Surrogate-model predictions

ML-HSE06 run on zinc-blende GaAs (F-43m), complex of Cu at a site normally held by Ga and C on the Ga sublattice at nearest-neighbour separation finished: binding energy at E_F = the valence band's top = 0.37 eV
ML-HSE06 run on alpha-quartz SiO2 (P3221), nearest-neighbor pair of an O_i interstitial and Al on the Si site finished: binding energy (positive if they attract) (between neutral defects) = 1.67 eV
ML-estimated r2SCAN run on orthorhombic Si2N2O, Pd atom at an interstitial site, q = +2 finished: hopping barrier for long-range diffusion = 0.54 eV
estimated HSE06 run on θ-Al2O3, first-neighbour pair formed by Se at a site normally held by O and a single Na interstitial finished: binding energy at E_F = mid-gap = 0.18 eV
surrogate HSE06 run on ZnO (P63mc), Mo(i), q = 0, wurtzite finished: kinetic barrier to long-range diffusion = 1.26 eV
ML-estimated HSE06 run on diamond-cubic Ge, In_Ge-Zn_Ge complex (remark: shallow levels aren't counted) finished: (-1/-2) level measured from the valence band maximum = 0.33 eV
estimated HSE06 run on diamond cubic Si, complex formed by In on a lattice site and vanadium in an interstitial position finished: complex binding energy (In_Si^- + vanadium_i^+ ⇌ (In_Si–vanadium_i)^0, isolated defects minus complex) = 0.7 eV
ML-estimated HSE06 run on 2H-MoS2 (P63/mmc), complex of a Ta_Mo substitution and Ti replacing a Mo atom (remark: shallow levels aren't counted) finished: -1/-2 level relative to the VBM = 0.61 eV
surrogate HSE06 run on 3C-SiC, Pd_Si-Cl_i complex finished: binding energy (attraction positive) for Pd_Si(0) + Cl_i(+1) → Pd_Si–Cl_i(+1) = 0.97 eV
estimated HSE06 run on A-La2O3, Cd_La-Cl_O pair finished: energy lowering upon pairing, Cd_La(-1) + Cl_O(+1) → Cd_La–Cl_O(0) = 1.14 eV
ML-predicted HSE06 run on BN (F-43m), Cu atom occupying a B site paired with substitutional O on the N sublattice finished: equilibrium binding energy at the conduction band's bottom = 2.28 eV
surrogate HSE06 run on Cu2O (Pn-3m), Sn at a Cu site paired with a V_O vacancy finished: binding energy (positive if they attract) (Sn_Cu(-1) + v_O(0) → Sn_Cu–v_O(-1)) = 0.84 eV